# Predictions of a model fitted to DFT for known or invented materials

Ni<sub>2</sub>Si(001) on a cubic GeTe(100) substrate, fit 2; ML-r2SCAN+rVV10 (remark: this method failed a lab check); separation work 1.92 J m-2
YNbCo2Sb2 (Pmn21), (100) surface; ML-r²SCAN; surface energy per unit area 1.63 J m-2
Fddd Sc2Se3(001) on Fm-3m K2O(111); ML-r2SCAN+rVV10 with HSE06 band edges; band offset VBM(film) − VBM(substrate) 0.03 eV
Ca<sub>8</sub>W<sub>7</sub>N<sub>24</sub>Te (P1); ML-r²SCAN; clamped-ion permittivity ε<sub>∞</sub> computed with the r2SCAN functional 7.31
CuMg<sub>2</sub>GaS<sub>4</sub> (I-42m), point defect V<sub>S</sub>; ML-DD-RSH-CAM (remark: further charges may be stable); acceptor ionization energy (−1/0) 3.76 eV
GaCuS<sub>2</sub> (C2/m), point defect Cu<sub>i</sub>; ML-r2SCAN with HSE06 band edges (remark: further charges may be stable); (0/+1) thermodynamic transition level above the valence band edge 1.52 eV
stack with a mixed oxide of scandium (50%) and cesium (50%) between amorphous SiO<sub>2</sub> and amorphous HfO<sub>2</sub>; ML-r²SCAN (remark: a learned potential made the glass; this method failed a lab check; the HfO2 is largely crystalline); shift in threshold voltage -1.083 V
Os(0001)/Ti-terminated Ti<sub>2</sub>SnC(0001) (211 MAX structure); ML-r2SCAN+rVV10 (remark: this method failed a lab check); ideal work of separation (W<sub>sep</sub>) 5.93 J m-2